Estimates for ideal, clean interfaces

According to estimated r2SCAN+rVV10, cubic CoGa (111) covered by hexagonal TaSi₂ (101̄1) has a work of separation of 4.39 J/m2.
At the estimated r2SCAN+rVV10 level, TiO₂ (110) [P4₂/mnm] covered by antifluorite Ir₂P (100) (remark: this method failed a lab check: work of separation) shows a work of separation of 1.36 J/m2.
At the estimated r2SCAN+rVV10 level, orthorhombic SiS₂ (110) covered by orthorhombic ScGe (111) (remark: this method failed a lab check: work of separation) shows a work of separation of 0.43 J/m2.
According to estimated r2SCAN+rVV10, hexagonal Hf₅Si₃ (0001) covered by fcc Pt (100) has a work of separation of 6.52 J/m2.
At the estimated r2SCAN+rVV10 level, I4/mcm W2B(001) on Pa-3 PdAs2(100) shows a work of separation of 3.4 J/m2.
At the estimated r2SCAN+rVV10 level, P4/nmm AcOBr(001) on Pm-3m KMgF3(100) shows a work of separation of 0.25 J/m2.
According to estimated r2SCAN+rVV10, cubic CuI (110) covered by trigonal SrMg₂Bi₂ (0001) has a work of separation of 0.49 J/m2.
According to estimated r2SCAN+rVV10, bcc Na (100) covered by cubic LaSe (100) has a work of separation of 0.48 J/m2.
At the estimated r2SCAN+rVV10 level, Cmcm BaPd(010) on Fm-3m PbS(110) (remark: this method failed a lab check: work of separation) shows a work of separation of 1.01 J/m2.
According to estimated r2SCAN+rVV10, orthorhombic InSbS₃ (001) covered by palmierite-type Ba₃P₂O₈ (0001) has a work of separation of 0.27 J/m2.
At the estimated r2SCAN+rVV10 level, Fd-3m LuRh2(110) on R-3 SbI3(01-12) (remark: this method failed a lab check: work of separation) shows a work of separation of 1.97 J/m2.
At the estimated r2SCAN+rVV10 level, fcc Pt (100) covered by hexagonal PtSn (101̄1) shows a work of separation of 3.5 J/m2.
According to estimated r2SCAN+rVV10, orthorhombic Ba₂PdF₆ (100) covered by cubic LiI (100) has a work of separation of 0.92 J/m2.
At the estimated r2SCAN+rVV10 level, tetragonal W₂B (001) covered by tetragonal Ta₂B (001) shows a work of separation of 7.78 J/m2.
At the estimated r2SCAN+rVV10 level, orthorhombic FeSe₂ (010) covered by tetragonal GeO₂ (100) shows a work of separation of 0.25 J/m2.
At the estimated r2SCAN+rVV10 level, tetragonal BaS₃ (100) covered by trigonal MgAl₂C₂ (101̄1) shows a work of separation of 1.05 J/m2.